# Learned estimates of DFT results

We ran ML-DFT-r2SCAN on amorphous SiO2/HfO2 with an oxide layer of 75% Y and 25% Nd (remark: a learned potential made the glass; this method failed a lab check; the HfO2 is largely crystalline) and found that its ΔV_T is -0.447 V.

When Ni2Zn3Hf (Fd-3m) is calculated with ML-DFT-r2SCAN, the bulk resistivity at room temperature is 35.1 μΩ cm.

We ran ML-r2SCAN+rVV10 with HSE06 band edges on P63mc BeO(10-10) on P-421m BaS3(001) and found that its valence band offset (BeO relative to BaS3) is -2.11 eV.

We ran ML-DFT-r2SCAN on Al3Ni3B2 (P21) and found that its elastic shear modulus is 86 GPa.

When an In0.75Ga0.25As0.1875P0.8125/ZnSe0.875S0.125 heterostructure (substrate: GaAs(001)) is calculated with ML-HSE06 + SOC (remark: this method failed a lab check), the conduction band offset (ZnS0.125Se0.875 relative to In0.75Ga0.25As0.1875P0.8125) is 0.32 eV.

We ran ML-DFT-r2SCAN on silicon yttrium magnesium oxide glass (Si0.42Y0.41Mg0.17O1.625) (remark: a learned potential made the glass) and found that its estimated band gap including tail states is 4.53 eV.

We ran ML-DFT-r2SCAN on the (100) surface of Re4Ge7 (P-4c2) (from the bulk band edges) and found that its ionisation energy is 4.63 eV.

We ran ML-DFT-HSE06 on TiTa2S4 (C2/m) and found that its estimated bandgap is 0.00 eV.

When CsS3 (P21/c) is calculated with ML-r2SCAN+rVV10, the effective mass of electrons is 1.74 m₀.

We ran ML-DFT-r2SCAN on Rb2CoRh2Se4 (Fmmm) and found that its effective mass of electrons is 1.79 m₀.

We ran ML-r2SCAN with HSE06's shift on zirconium aluminum hafnium oxide glass (Zr0.55Al0.24Hf0.21O1.88) (remark: a learned potential made the glass; this method failed a lab check) and found that its estimated optical band gap E_g from the Tauc plot is 5.26 eV.

When Nd2TaTiCo6Si5 (Imma) is calculated with ML-DFT-r2SCAN, the plasma frequency is 1.98 eV.

We ran ML-DFT-HSE06 on SrCaGa2GeO7 (Pma2) and found that its high-frequency relative permittivity is 2.99.

We ran ML-DFT-r2SCAN on S-As-Ti glass (14 at.% As and 8 at.% Ti, balance S) (remark: a learned potential made the glass) and found that its static relative permittivity is 7.8.

We ran ML-r2SCAN+rVV10 with HSE06 band edges on single-layer ZrSe2/AuAl2 (111) (remark: this method failed a lab check) and found that its n-type Schottky barrier is 0.25 eV.

We ran ML-r2SCAN+rVV10 on Si-Zr-Al-O glass (cation ratio Si:Zr:Al = 79:13:8) (remark: a learned potential made the glass) and found that its density ρ is 2.58 g/cm3.